Estimates from a network trained on simulations for possibly hypothetical materials:

CaZn2Cl12 in P-1; ML-r2SCAN+U+rVV10; second-order elastic constant C13 9 GPa
PdAgTe4 in C2/m; ML-r2SCAN+rVV10; second-order elastic constant C13 43 GPa
La2Pd4InTi in P-3m1; ML-r2SCAN meta-GGA; second-order elastic constant C13 67 GPa
Ag5 Cu1 Si1 Y1 in Imm2; ML-r2SCAN meta-GGA; second-order elastic constant C13 79 GPa
V5Zn4 intermetallic in I4/mmm; ML-r2SCAN meta-GGA; second-order elastic constant C13 97 GPa
(NH4)4MgBr6 in P4/mnc; ML-r2SCAN+rVV10; second-order elastic constant C13 14 GPa
Y2Zr intermetallic in I4/mmm; ML-r2SCAN meta-GGA; second-order elastic constant C13 36 GPa
F2 O9 Sr2 Ti4 in C2/m; ML-r2SCAN meta-GGA; second-order elastic constant C13 85 GPa